ML-r2SCAN shifted to the HSE06 gap gives MgAu2S4 (space group I41/a) a birefringence at 589 nm of 0.81.
ML-r2SCAN shifted to the HSE06 gap gives Li2CaIrF8 (space group I-4) a birefringence at 589 nm of 0.068.
ML-r2SCAN+rVV10 shifted to the HSE06 gap predicts that Cu₂BaSiSe₃S (space group P1) has a birefringence at 589 nm of 0.198.
ML-r2SCAN+rVV10 shifted to the HSE06 gap predicts that InLi₂BTe₄ (space group P3̄m1) has a birefringence at 589 nm of 0.41.